Learned estimates of DFT results for known or invented materials (not first-principles results):

When LaAg3Ru in P2_1/m is calculated with ML-r²SCAN, the cohesive energy with spin-orbit coupling is 3.86 eV/atom.
When Mn5SnTe6Se4 in I4mm is calculated with ML-r²SCAN, the cohesive energy with spin-orbit coupling is 3.06 eV/atom.
We ran ML-r²SCAN+rVV10 on AsH10C22N5OF20 in P-1 and found that its cohesive energy with spin-orbit coupling is 4.92 eV/atom.
We ran ML-r²SCAN on Mg3ZnAgSb3Ir in Pmmm and found that its cohesive energy with spin-orbit coupling is 2.85 eV/atom.
When Sc5Ni7Ge7S21 in P4mm is calculated with ML-r²SCAN, the cohesive energy with spin-orbit coupling is 4.42 eV/atom.
We ran ML-r²SCAN on Y3CuIn2 in Pnma and found that its cohesive energy with spin-orbit coupling is 3.94 eV/atom.
When CuAl2Se3Br in Cm is calculated with ML-r²SCAN+rVV10, the cohesive energy with spin-orbit coupling is 3.86 eV/atom.
We ran ML-r²SCAN on HfPt6Sn in P3_221 and found that its cohesive energy with spin-orbit coupling is 5.73 eV/atom.
We ran ML-r²SCAN+rVV10 on Ra2PoS in R-3m and found that its cohesive energy with spin-orbit coupling is 3.96 eV/atom.
When Ga2SeTe4 in P4/nnc is calculated with ML-r²SCAN+rVV10, the cohesive energy with spin-orbit coupling is 2.78 eV/atom.
We ran ML-r²SCAN on Ca5AuGa2 in I4/mcm and found that its cohesive energy with spin-orbit coupling is 2.93 eV/atom.
We ran ML-r²SCAN on Ba8Sr18La4Ga3Pd3Pt2 in P3 and found that its cohesive energy with spin-orbit coupling is 2.82 eV/atom.
We ran ML-r²SCAN on YScTlTe4 in P21212 and found that its cohesive energy with spin-orbit coupling is 3.69 eV/atom.
We ran ML-r²SCAN on Ba8RhScMg2 in Pmma and found that its cohesive energy with spin-orbit coupling is 2.46 eV/atom.
We ran ML-r²SCAN on SiWCr2 in Fm-3m and found that its cohesive energy with spin-orbit coupling is 4.79 eV/atom.
We ran ML-r²SCAN on MnCr5Ga5Pt9 in Cmmm and found that its cohesive energy with spin-orbit coupling is 4.60 eV/atom.
We ran ML-r²SCAN on Rb4Sn4(In2O4)3Br6 in C2 and found that its cohesive energy with spin-orbit coupling is 3.78 eV/atom.
When GaCu4Pt3Au in C2/m is calculated with ML-r²SCAN, the cohesive energy with spin-orbit coupling is 4.38 eV/atom.
When LaFe2Co2Au5 in P4/mmm is calculated with ML-r²SCAN, the cohesive energy with spin-orbit coupling is 4.18 eV/atom.
We ran ML-r²SCAN on InGa6Al in P4/mmm and found that its cohesive energy with spin-orbit coupling is 2.66 eV/atom.
We ran ML-r²SCAN on Ag2SiTeS4 in C2/c and found that its cohesive energy with spin-orbit coupling is 3.31 eV/atom.
When Ca3Mg6Sc12Al10Au5 in P-1 is calculated with ML-r²SCAN, the cohesive energy with spin-orbit coupling is 3.76 eV/atom.
We ran ML-r²SCAN+rVV10 on Y40Te9As5C6S15 in Fdd2 and found that its cohesive energy with spin-orbit coupling is 5.62 eV/atom.
We ran ML-r²SCAN on AgAu3Ge6 in I4/m and found that its cohesive energy with spin-orbit coupling is 3.45 eV/atom.
We ran ML-r²SCAN on Rb2RaCu in P-3m1 and found that its cohesive energy with spin-orbit coupling is 1.84 eV/atom.
When Pd6CuAl5 in Immm is calculated with ML-r²SCAN, the cohesive energy with spin-orbit coupling is 4.69 eV/atom.
We ran ML-r²SCAN on Y3ZnCu2Sn6Pt3 in Imm2 and found that its cohesive energy with spin-orbit coupling is 4.28 eV/atom.
When CoRu5Sn2 in Pbam is calculated with ML-r²SCAN, the cohesive energy with spin-orbit coupling is 5.04 eV/atom.
When Ti6Ge2GaTe3 in C2/m is calculated with ML-r²SCAN, the cohesive energy with spin-orbit coupling is 4.38 eV/atom.
When La5Pd2Ge in I4/mcm is calculated with ML-r²SCAN, the cohesive energy with spin-orbit coupling is 4.59 eV/atom.
We ran ML-r²SCAN on Nb2MoPd in P4/mmm and found that its cohesive energy with spin-orbit coupling is 5.79 eV/atom.
We ran ML-r²SCAN on Ta2Cr3Mo in I4/mmm and found that its cohesive energy with spin-orbit coupling is 5.08 eV/atom.